Estimated by a model fitted to DFT

At the surrogate HSE06 level, Ba on Sc's site next to interstitial Cr in cubic Sc2O3 (space group Ia-3) (remark: shallow levels aren't counted) shows a transition level above valence band (0/-1) of 4.49 eV.
At the ML-estimated HSE06 level, Be on In's site next to C on P's site in zinc-blende InP (space group F-43m) (remark: shallow levels aren't counted) shows a position of the -1/-2 level above the VBM of 0.27 eV.
At the ML-estimated HSE06 level, a single K interstitial with Cl on the As sublattice as its nearest neighbour in zinc-blende GaAs (remark: shallow levels aren't counted) shows a ε(+3/+1) referenced to the valence band edge of 0.56 eV.
According to ML-predicted HSE06, a single Zn atom replacing Al adjacent to a single Si atom replacing O in α-Al2O3 (space group R-3c) (remark: shallow levels aren't counted) has a location of ε(-1/-2) above the valence band edge of 4.82 eV.
According to ML-predicted HSE06, a Mn-for-Ge substitution adjacent to interstitial vanadium in zincblende Si₀.₅Ge₀.₅ (alloy with ordered site occupancy) (remark: shallow levels aren't counted) has a charge-state transition level (2+/+) referenced to the VBM of 0.11 eV.
According to surrogate HSE06, substitutional Be on the In site with a single In vacancy as its nearest neighbour in bixbyite In2O3 (remark: shallow levels aren't counted) has a -1/-3 level relative to the VBM of 2.51 eV.
According to ML-predicted HSE06, Nb on Al's site next to a vacancy of N in wurtzite AlN (space group P63mc) (remark: shallow levels aren't counted) has a transition level above valence band (-1/-2) of 5.18 eV.
According to estimated HSE06, a complex of one Cu atom in place of a host Ga atom and Ga at an interstitial site at nearest-neighbour separation in monoclinic Ga2O3 (remark: shallow levels aren't counted) has a location of ε(+2/+1) above the valence band edge of 1.33 eV.
According to ML-HSE06, W occupying one Zr site with Ca occupying one Zr site as its nearest neighbour in m-ZrO2 (remark: shallow levels aren't counted) has a thermodynamic -2/-3 level above the valence band of 5.19 eV.
According to ML-estimated HSE06, the Mn-on-Hf substitution with the Na-on-Hf substitution as its nearest neighbour in Hf0.5Zr0.5O2 in hafnia's polar orthorhombic form, with Hf and Zr in alternate (001) planes (remark: shallow levels aren't counted) has a E(0/-1) − E_VBM of 1.17 eV.
At the ML-estimated HSE06 level, a nearest-neighbor pair of a Co_i interstitial and Y at a Hf site in monoclinic HfO2 (remark: shallow levels aren't counted) shows a transition level above valence band (+2/+1) of 1.57 eV.
According to surrogate HSE06, Li in place of one Si atom next to substitutional P on the Si sublattice in α-quartz SiO2 (remark: shallow levels aren't counted) has a +2/+1 level, VBM-referenced of 0.38 eV.
According to estimated HSE06, chlorine replacing a sulfur atom paired with a lithium atom at an interstitial site in bulk 2H-MoS2 (remark: shallow levels aren't counted) has a ε(+1/0) above the valence band maximum of 1.3 eV.
According to ML-predicted HSE06, germanium in place of one titanium atom next to a Cu_i interstitial in anatase TiO2 (space group I41/amd) (remark: shallow levels aren't counted) has a transition level above valence band (+3/+2) of 0.6 eV.
According to ML-estimated HSE06, As on C's site next to Pt on C's site in C (space group Fd-3m) (remark: shallow levels aren't counted) has a transition level above valence band (+1/0) of 1.49 eV.
According to ML-HSE06, an interstitial Fe atom adjacent to substitutional Re on the Ga site in wurtzite GaN (remark: shallow levels aren't counted) has a transition level above valence band (+2/+1) of 1.94 eV.